{"formula": "amorphous Ni95Ti5 oxynitride with 34% N", "xc": "ML-r2SCAN+rVV10", "remark": "a learned potential made the glass", "modulus of elasticity [GPa]": 108}
{"formula": "amorphous Ni66Ti34 oxide", "xc": "ML-r2SCAN+rVV10", "remark": "a learned potential made the glass", "modulus of elasticity [GPa]": 116}
{"formula": "melt-quenched amorphous Ca0.58Hf0.42O1.42", "xc": "ML-r2SCAN+rVV10", "remark": "a learned potential made the glass", "modulus of elasticity [GPa]": 95}
{"formula": "melt-quenched amorphous Sn0.63Si0.2W0.17O2.17", "xc": "ML-r2SCAN+rVV10", "remark": "a learned potential made the glass", "modulus of elasticity [GPa]": 87}